A machine-learned model estimated all of the following values to approximate the stated functional; they are not calculations or measurements. Some random noise has been added.

The ML-estimated r2SCAN functional places the dopant segregation energy (best interface site relative to the semiconductor interior, negative if the interface is preferred) for the Na_i defect at an interface site in the Cr3Ge (A15)/SiGe(001) stack (remark: an idealized interface) at about -2.26 eV.
According to ML-estimated r2SCAN, the segregation energy (best interface site versus semiconductor bulk, negative values favour pile-up) for S on a host lattice site at an interface site in the amorphous PrYO3/Ge(001) stack (remark: an idealized interface; a learned potential made the glass) equals about -3.81 eV.
The ML-estimated r2SCAN result for the segregation energy (energy change on moving the dopant from inside the semiconductor to its most stable interface site) of the B_i defect at the interface of HfIr3 on Si(001) (remark: an idealized interface) is -3.31 eV.
What does ML-estimated r2SCAN give for the interfacial segregation energy (energy at the preferred interface site, taking the semiconductor interior as zero) of the Al-on-Ge substitution at an interface site in the La5Si3/Ge(001) stack (remark: an idealized interface)? about -0.9 eV.
The ML-estimated r2SCAN result for the interfacial segregation energy (energy at the preferred interface site, taking the semiconductor interior as zero) of the Te_Si substitutional defect at an interface site in the ZrSi2/Si(110) stack (remark: an idealized interface) is -2.2 eV.
ML-estimated r2SCAN predicts the segregation energy (negative when the best interface site is more stable than a site inside the semiconductor) for one vanadium atom in an interstitial position located at the Si(001)/Nb3Sn boundary (remark: an idealized interface) to be -3.34 eV.
Property: best-site segregation energy; system: the Li/SiGe(001) heterointerface hosting the B-on-Si substitution (remark: an idealized interface); ML-estimated r2SCAN value: about -1.0 eV.
Our ML-estimated r2SCAN estimate of the dopant segregation energy for substitutional Sn at the boundary between Ge(111) and a film of Ru2Si (remark: an idealized interface) is about -0.3 eV.
Evaluating the dopant segregation energy for the F interstitial at the interface between ErBi and Si(111) (remark: an idealized interface) with ML-estimated r2SCAN gives about -2.93 eV.
ML-estimated r2SCAN | Ni at an interstitial site at the junction of PtSn4 (relaxed from COD 1522862) and SiGe(001) (remark: an idealized interface) | dopant segregation energy | -1.4 eV
We consider a substitutional Si atom at the interface of Ge(110) with an overlayer of CuAl2 (relaxed from COD 9012196) (remark: an idealized interface), for which the ML-estimated r2SCAN segregation energy per dopant atom is about 0.03 eV.
[ML-estimated r2SCAN] The best-site segregation energy for a single Cr interstitial at the interface between Y3Si5 and Ge(110) (remark: an idealized interface) is about -2.5 eV.
